- CoNi4Rh2Sc (P2/m): ML-r2SCAN meta-GGA spin polarisation of the current 32 %
- Ba2AuScO6 (R-3m): ML-r2SCAN with spin–orbit coupling r2SCAN gap with SOC 2.26 eV
- Ba9La2Ti12O36 (Cm): ML-r2SCAN meta-GGA gap to the next-higher conduction band 0.06 eV
- MnCo5Si4 (P4/mmm): ML-r2SCAN meta-GGA elastic modulus (E) 307 GPa